Learned estimates of DFT results (not simulated directly):

With ML-DFT (r2SCAN), we obtain for Tb6ScMn22 (Fm-3m) (remark: 4f moments left out) a net spin moment of 0.092 μB/atom.